Estimates, from a fitted model

Columns: ML-estimated band gap [electron volts]; ML-estimated ΔH_f [eV/atom]
Si5Cd6S4Se12, 2.5 -0.69
CdBr1.9F0.1, 4.5 -1.13
Na0.44Li0.56VO3, 3.0 -2.41
C0.92O0.08, 2.0 -0.06
TaCuH0.04N1.96, 1.6 -0.63
Ba2YNb0.25Sb0.75O6, 3.9 -3.11
In0.6Ga0.4AgSe2, 1.5 -0.48
BrCoO, 2.5 -0.91